Estimates, from a fitted model

# ML-estimated a-axis lattice constant [nm]; ML-estimated heat of formation [eV/atom]; ML-estimated Debye temperature [kelvin]; ML-estimated rigidity modulus [gigapascals]
LiCoSeO₄ (Fd-3m): 0.761, -1.39, 420, 36
ZrAg₂Ge₂ (P-3m1): 0.3965, -0.34, 290, 46
SrGe₁.₉Au₂.₁ (I4/mmm): 0.4484, -0.46, 220, 29
CsK₂TbV₂O₈ (P-3m1): 0.5850, -2.75, 310, 25
YAu₄Al (P6/mmm): 0.6084, -0.61, 200, 35
Rb₃TmSi₀.₀₆V₁.₉₄O₈ (P-3m1): 0.6089, -2.75, 300, 26
Mg₂Er₅In₉ (P4/nmm): 0.861, -0.50, 220, 32
Sb₂Te₂.₅S₀.₅ (R-3m): 0.4161, -0.15, 170, 19